Estimated by a model fitted to DFT

Crystal  Functional  Remark  Work of separation [J/m²]
cation-ordered rock-salt Li$_3$NbO$_4$ (110) deposited on cubic BaSnO$_3$ (110)  ML-estimated r2SCAN+rVV10  -  0.99
face-centered cubic Au (110) deposited on orthorhombic Y$_3$Ge$_5$ (010)  ML-estimated r2SCAN+rVV10  -  2.44
Pm-3m NbRh3(111) on Fm-3m Li2O(111)  ML-estimated r2SCAN+rVV10  this method failed a lab check: work of separation  1.21
CsCl-type HoRh (100) deposited on orthorhombic AgCuS (100)  ML-estimated r2SCAN+rVV10  this method failed a lab check: work of separation  2.62
monoclinic CuAl (001) deposited on tetragonal SrTiN$_2$ (001)  ML-estimated r2SCAN+rVV10  this method failed a lab check: work of separation  1.26
film of Al (111) on LaScO$_3$ (001)  ML-estimated r2SCAN+rVV10  this method failed a lab check: a work of adhesion's change between two substrates  1.28
double perovskite Ca$_3$WO$_6$ (10$\bar{1}$) deposited on orthorhombic perovskite YScO$_3$ (100)  ML-estimated r2SCAN+rVV10  -  1.91
cubic ZrN (100) deposited on tetragonal CdSnAs$_2$ (100)  ML-estimated r2SCAN+rVV10  this method failed a lab check: work of separation  1.05
Cmcm V2B3(010) on Fm-3m TaN(100)  ML-estimated r2SCAN+rVV10  -  6.03
cubic NbRuSb (100) deposited on cubic YNiBi (100)  ML-estimated r2SCAN+rVV10  -  3.29
orthorhombic PdSi (101) deposited on hexagonal C (0001)  ML-estimated r2SCAN+rVV10  -  0.39
cubic Nb$_3$Sn (110) deposited on cubic YIr$_2$ (110)  ML-estimated r2SCAN+rVV10  -  6.54